Neural-network predictions for known or invented materials

| compound | space group | system | functional | defect formation energy [eV] |
|---|---|---|---|---|
| Sc12C5N | C2/m | neutral N vacancy, N-rich | ML-DFT-r2SCAN | 4.7 |
| BaMg3In2Nb2O12 | P42/mcm | neutral O vacancy, O-rich | ML-DFT-r2SCAN | 4.9 |